ML-HSE gives Na2AcO4B (space group P2_1/c, monoclinic) a high-frequency relative permittivity of 2.84.

ML-r2SCAN+rVV10 predicts that amorphous Sb43Ca37B20 oxynitride with 50% N (remark: a learned potential made the glass) has a modulus of elasticity of 58 GPa.

ML-r2SCAN+rVV10 gives CuSm2RbSe4 (space group Cmcm, orthorhombic) an effective mass of electrons of 0.60 m_e.

ML-r2SCAN+rVV10 predicts that a film of hexagonal TaS2(0001) on rhombohedral BaGeF6(11-20) (remark: this method failed a lab check) has a work of separation per unit area of 0.22 J m⁻².

ML-r2SCAN+U gives FeTi23O48 (space group Cm) an estimated band gap Eg of 1.01 eV.

ML-r2SCAN+U predicts that the (001) surface of BaNiO2 (space group I41/amd) has an ionization potential of 3.00 eV.

ML-r²SCAN gives Ni2CoS3 (space group P3m1) a bulk elastic modulus of 91 GPa.

ML-r²SCAN predicts that SrNiBN (space group P4/nmm) has a ρ(300 K) of 29.7 μΩ-cm.

ML-r2SCAN+rVV10 gives AgLaOSe (space group P4/nmm, tetragonal) a bulk elastic modulus of 79 GPa.

ML-r2SCAN+rVV10 with HSE06 band edges predicts that YPO4(100) with a Pt3Sn(111) overlayer has an n-SBH of 4.22 eV.

ML-DD-RSH-CAM gives a N-site vacancy in SnMnN2 (space group I-42d, tetragonal) (remark: further charges may be stable) a trap level Et − Ev (+1/0) of 1.32 eV.

an ML model of a learned potential predicts that a-Ge–As–Te (10 at.% Ge, 64 at.% As and 26 at.% Te) has a ρ_mass of 4.98 g/cm3.

ML-r2SCAN0 predicts that ZrLu2O5 (space group Cmc2_1, orthorhombic) (remark: without LO-TO splitting) has a highest optical phonon frequency at Γ of 738 cm^-1.

ML-r2SCAN+rVV10 predicts that C23H32N4 (space group P2/m, monoclinic) has an effective mass of electrons of 6.1 m_e.

ML-r2SCAN+rVV10 with HSE06 band edges gives monolayer MoSSe (Se side down) on PdBi2 (remark: this method failed a lab check) an n-SBH of 0.51 eV.

ML-r²SCAN predicts that the Ga2AsP(110)–Ca interface has a specific interface energy γi of -2.83 J m⁻².

ML-r²SCAN predicts that Rh2Os3Ni5La10 (space group Fdd2, orthorhombic) has a bulk elastic modulus of 73 GPa.

ML-r2SCAN+rVV10 gives a-BMgOx (B:Mg = 95:5) (remark: a learned potential made the glass) a formation energy per atom (E_form) of -2.58 eV per atom.

ML-DD-RSH-CAM predicts that O vacancy in K2InAlO4 (space group P-3m1) (remark: further charges may be stable) has a trap level Et − Ev (+1/0) of 4.15 eV.

ML-r2SCAN+rVV10 gives amorphous Ta66Hf27Sc7 oxide (remark: a learned potential made the glass) a formation energy per atom (E_form) of -3.25 eV per atom.

ML-r2SCAN and PBEsol+U predicts that HfCrTlSe4 (space group P2_1, monoclinic) has a total (electronic + ionic) dielectric constant of 23.7.

ML-r2SCAN with HSE06's shift gives a-Hf0.33Zr0.29Ta0.21Ti0.17Ox (remark: a learned potential made the glass; this method failed a lab check) an estimated Tauc gap of 4.46 eV.

ML-HSE predicts that the BiYSeS2 (10-11) surface (space group R3m, rhombohedral) (from the bulk band edges) has an ionization potential of 6.00 eV.

ML-r²SCAN gives RhLiGe (space group P4/nmm, tetragonal) a ρ(300 K) of 23.4 μΩ-cm.